Estimated by a model fitted to DFT

[ML-predicted r2SCAN+rVV10] P42/mnm V8N(100) on Imma Zn2SnO4(010) [spinel (110)] (remark: this method failed a lab check: work of separation): work of separation = 4.44 J/m²
[ML-predicted r2SCAN+rVV10] PdAs2(100) on a Fe3O4(100) substrate: work of separation = 1.61 J/m²
[ML-predicted r2SCAN+rVV10] YSb(100) on a CoPt(100) substrate: work of separation = 2.71 J/m²
[ML-predicted r2SCAN+rVV10] I4/m Nb21S8(100) on P4/mbm Ta3B2(110): work of separation = 4.46 J/m²
[ML-predicted r2SCAN+rVV10] BiOI(001) on a MoSe2(0001) substrate: work of separation = 0.27 J/m²
[ML-predicted r2SCAN+rVV10] SnSe2(0001) on a CsO(010) substrate: work of separation = 0.47 J/m²
[ML-predicted r2SCAN+rVV10] Nb3Pt(111) on a ThS2(001) substrate (remark: this method failed a lab check: work of separation): work of separation = 2.34 J/m²
[ML-predicted r2SCAN+rVV10] Ti(0001) on a CaPtF6(11-20) substrate (remark: this method failed a lab check: work of separation): work of separation = 6.76 J/m²
[ML-predicted r2SCAN+rVV10] WTe2(001) on a Nb3Ge(111) substrate: work of separation = 1.87 J/m²
[ML-predicted r2SCAN+rVV10] Pbam Y4C5(010) on Pmc21 AlInN2(110) [wurtzite (10-10)] (remark: this method failed a lab check: work of separation): work of separation = 2.43 J/m²
[ML-predicted r2SCAN+rVV10] Fm-3m PbSe(100) on Pm-3m BaZrO3(100): work of separation = 1.13 J/m²
[ML-predicted r2SCAN+rVV10] TiGe2(010) on a Bi2Te2S(0001) substrate (remark: this method failed a lab check: work of separation): work of separation = 0.45 J/m²
[ML-predicted r2SCAN+rVV10] Al3Sc(111) deposited on polar orthorhombic hafnia-type HfO2(210) (remark: this method failed a lab check: a work of adhesion's change between two substrates): work of separation = 1.43 J/m²
[ML-predicted r2SCAN+rVV10] MnAl(001) on a Cu6Sn5(001) substrate: work of separation = 2.69 J/m²
[ML-predicted r2SCAN+rVV10] PdCu3(110) on a cubic ZnS(100) substrate (remark: this method failed a lab check: work of separation): work of separation = 1.79 J/m²
[ML-predicted r2SCAN+rVV10] R-3m SrSn2As2(0001) on P21/m MoTe2(001): work of separation = 0.34 J/m²
[ML-predicted r2SCAN+rVV10] VN(100) on a MnIr(112) substrate: work of separation = 2.79 J/m²
[ML-predicted r2SCAN+rVV10] Si(111) on a Ge(100) substrate: work of separation = 2.09 J/m²
[ML-predicted r2SCAN+rVV10] monoclinic MoO2(10-1) on a FeP2(001) substrate (remark: this method failed a lab check: work of separation): work of separation = 2.32 J/m²
[ML-predicted r2SCAN+rVV10] NiAs(10-10) on a ScSi(010) substrate: work of separation = 2.14 J/m²
[ML-predicted r2SCAN+rVV10] AlAsO4(01-12) on a ZnO2H2(001) substrate: work of separation = 1.75 J/m²
[ML-predicted r2SCAN+rVV10] CuAl(11-2) on a SnF3(110) substrate (remark: this method failed a lab check: work of separation): work of separation = 1.98 J/m²
[ML-predicted r2SCAN+rVV10] In(001) on a HfSiS(001) substrate: work of separation = 0.43 J/m²
[ML-predicted r2SCAN+rVV10] Ti5Al2C3(0001) on a Cd(0001) substrate: work of separation = 3.05 J/m²
[ML-predicted r2SCAN+rVV10] Ca2Si(001) on a MoO3(100) substrate: work of separation = 2.37 J/m²
[ML-predicted r2SCAN+rVV10] Fm-3m KF(100) on F-43m AlAs(100): work of separation = 0.67 J/m²
[ML-predicted r2SCAN+rVV10] TiH2(112) on a MnAs(10-10) substrate: work of separation = 1.61 J/m²
[ML-predicted r2SCAN+rVV10] Mo3Te4(10-11) on a Mo3Ga(100) substrate: work of separation = 2.48 J/m²
[ML-predicted r2SCAN+rVV10] Mo2C(010) on a Ti5Se4(110) substrate: work of separation = 2.57 J/m²
[ML-predicted r2SCAN+rVV10] Mo2C(101) on a NbSe2(0001) substrate: work of separation = 2.39 J/m²
[ML-predicted r2SCAN+rVV10] Pmmn Cu3Al(100) on Im-3m Cs(110): work of separation = 0.97 J/m²
[ML-predicted r2SCAN+rVV10] P63/mmc Ti2AlC(0001) on Pnma PdSi(011): work of separation = 3.95 J/m²